Machine-learning estimates, not calculations

compound & method & remark & work of separation [J/m²] \\
\hline
tetragonal CoPt(101) on top of cubic potassium chloride (110) & surrogate r2SCAN+rVV10 & this method failed a lab check: work of separation & 0.52 \\
titanium aluminide (101)–lithium phosphate (010) interface & surrogate r2SCAN+rVV10 & this method failed a lab check: a work of adhesion's change between two substrates & 0.87 \\
cubic neodymium monotelluride (100) on top of cubic tantalum carbide (100) & surrogate r2SCAN+rVV10 & - & 1.3 \\
cubic palladium(100) on top of hexagonal Ti$_2$GaN(10-10) & surrogate r2SCAN+rVV10 & - & 3.04 \\
hexagonal titanium aluminum carbide 312 (0001) on top of tetragonal tin(100) & surrogate r2SCAN+rVV10 & - & 3.24 \\
hexagonal rhodium monotelluride (10-10) on top of hexagonal Sc$_5$Si$_3$(10-10) & surrogate r2SCAN+rVV10 & - & 2.49 \\
orthorhombic molybdenum digermanide (001) on top of trigonal tantalum hemicarbide (01-11) & surrogate r2SCAN+rVV10 & - & 3.71 \\
rhombohedral sodium bismuthate (0001) on top of tetragonal manganese(II) fluoride (101) & surrogate r2SCAN+rVV10 & - & 0.44 \\
cubic chromium(111) on top of rhombohedral RbSmO$_2$(0001) & surrogate r2SCAN+rVV10 & this method failed a lab check: work of separation & 0.37 \\
orthorhombic tungsten ditelluride (001) on top of cubic MgAu(110) & surrogate r2SCAN+rVV10 & - & 0.66 \\
tetragonal Nb$_4$N$_5$(001) on top of tetragonal dizirconium silicide (001) & surrogate r2SCAN+rVV10 & - & 3.86 \\
hafnium(0001)–O-terminated PtCoO$_2$(0001) interface & surrogate r2SCAN+rVV10 & this method has passed no lab check, and failed one on pairs that react & 5.91 \\
P63/mmc Be(10-10) on P63/mmc Ru(0001) & surrogate r2SCAN+rVV10 & - & 5 \\
rhenium(0001)–dinickel silicide (101) interface & surrogate r2SCAN+rVV10 & this method has passed no lab check, and failed one on pairs that react & 4.61 \\
tetragonal niobium arsenide (001) on top of hexagonal titanium(0001) & surrogate r2SCAN+rVV10 & - & 4.57 \\
Fm-3m ThSe(100) on Pbcn FeAl3Si2(001) & surrogate r2SCAN+rVV10 & - & 2.23 \\